{"formula": "amorphous Si0.9In0.1O1.95 on InGaAs2", "xc": "ML-r2SCAN with hybrid band edges", "remark": "a learned potential made the glass; this method failed a lab check", "CBO (insulator relative to the semiconductor) [eV]": 3.48}
{"formula": "amorphous Ta₀.₇Sm₀.₃O₂.₂/GaN interface", "xc": "ML-r2SCAN with hybrid band edges", "remark": "a learned potential made the glass; this method failed a lab check; 4f levels left out", "CBO (insulator relative to the semiconductor) [eV]": 1.53}
{"formula": "amorphous SiO₂/InGaSb₂ interface", "xc": "ML-r2SCAN with hybrid band edges", "remark": "a learned potential made the glass; this method failed a lab check", "CBO (insulator relative to the semiconductor) [eV]": 4.48}
{"formula": "amorphous Hf₀.₆Y₀.₄O₁.₈/ML WS₂ interface", "xc": "ML-r2SCAN with hybrid band edges", "remark": "a learned potential made the glass; this method failed a lab check", "CBO (insulator relative to the semiconductor) [eV]": 2.55}
{"formula": "amorphous Hf₀.₇Sc₀.₃O₁.₇₁N₀.₁₉/4H-SiC interface", "xc": "ML-r2SCAN with hybrid band edges", "remark": "a learned potential made the glass; this method failed a lab check", "CBO (insulator relative to the semiconductor) [eV]": 0.57}
{"formula": "amorphous N₂O₅/ML MoSe₂ interface", "xc": "ML-r2SCAN with hybrid band edges", "remark": "a learned potential made the glass; this method failed a lab check", "CBO (insulator relative to the semiconductor) [eV]": 1.09}
{"formula": "amorphous Zr0.7Hf0.3O1.22N0.52 on monolayer MoTe2", "xc": "ML-r2SCAN with hybrid band edges", "remark": "a learned potential made the glass; this method failed a lab check", "CBO (insulator relative to the semiconductor) [eV]": 1.11}
{"formula": "amorphous Hf₀.₇As₀.₃O₂.₁₅/4H-SiC interface", "xc": "ML-r2SCAN with hybrid band edges", "remark": "a learned potential made the glass; this method failed a lab check", "CBO (insulator relative to the semiconductor) [eV]": 0.95}
{"formula": "amorphous Ta₀.₈Ti₀.₂O₂.₀₆N₀.₂₃/ML MoSe₂ interface", "xc": "ML-r2SCAN with hybrid band edges", "remark": "a learned potential made the glass; this method failed a lab check", "CBO (insulator relative to the semiconductor) [eV]": 0.41}
{"formula": "amorphous Ti₀.₇Sc₀.₃O₁.₁₃P₀.₄₈/GaN interface", "xc": "ML-r2SCAN with hybrid band edges", "remark": "a learned potential made the glass; this method failed a lab check", "CBO (insulator relative to the semiconductor) [eV]": 0.63}
{"formula": "amorphous Ba₀.₈Er₀.₂O₁.₁/ML MoS₂ interface", "xc": "ML-r2SCAN with hybrid band edges", "remark": "a learned potential made the glass; this method failed a lab check; 4f levels left out", "CBO (insulator relative to the semiconductor) [eV]": 2.93}
{"formula": "amorphous In2Ti2O7 on monolayer WSe2", "xc": "ML-r2SCAN with hybrid band edges", "remark": "a learned potential made the glass; this method failed a lab check", "CBO (insulator relative to the semiconductor) [eV]": -0.20}
{"formula": "amorphous B₀.₅Y₀.₅O₁.₂₉N₀.₁₄/4H-SiC interface", "xc": "ML-r2SCAN with hybrid band edges", "remark": "a learned potential made the glass; this method failed a lab check", "CBO (insulator relative to the semiconductor) [eV]": 1.23}
{"formula": "amorphous Ba0.7Y0.3O1.59N0.18 on GaN", "xc": "ML-r2SCAN with hybrid band edges", "remark": "a learned potential made the glass; this method failed a lab check", "CBO (insulator relative to the semiconductor) [eV]": 1.00}
{"formula": "amorphous Be₀.₇Y₀.₃O₁.₁₅/InGaP₂ interface", "xc": "ML-r2SCAN with hybrid band edges", "remark": "a learned potential made the glass; this method failed a lab check", "CBO (insulator relative to the semiconductor) [eV]": 2.55}
{"formula": "amorphous Ge2Ta2O7 on Si", "xc": "ML-r2SCAN with hybrid band edges", "remark": "a learned potential made the glass; this method failed a lab check", "CBO (insulator relative to the semiconductor) [eV]": 0.89}